ML-r²SCAN predicts that Y$_{3}$Pt$_{2}$Ga$_{4}$ (C2/m) has a position of the reflectivity dip of 398 nm. ML-r²SCAN+U+rVV10 shifted to the HSE06 gap gives RbYCdI$_{6}$ (P312) a direct-transition absorption onset at α = 1 × 10⁴ cm⁻¹ of 3.70 eV. ML-r²SCAN gives CaPtNpO6 (P-1) a bulk modulus −V(∂P/∂V) of 95 GPa. ML-r²SCAN gives BaLaPrRu9 (R-3m) an ε$_{2}$^inter(1.5 eV) of 39.6. ML-r²SCAN predicts that Pt$_{16}$Al$_{4}$P$_{13}$Se$_{7}$ (C2/m) has a density ρ of 9.7 g cm⁻³. ML-r²SCAN+rVV10 shifted to the HSE06 gap gives Rb2YSbTe4 (P2/m) a birefringence Δn at long wavelengths of 0.45. ML-r²SCAN predicts that La$_{2}$Au$_{6}$CuAl (C2/m) has an ε$_{2}$^inter(3 eV) of 7.78. ML-r²SCAN+rVV10 and r²SCAN gives strontium nitride chloride (Sr$_{2}$NCl) (R$\bar{3}$) a mean polar LO phonon energy of 46.0 meV.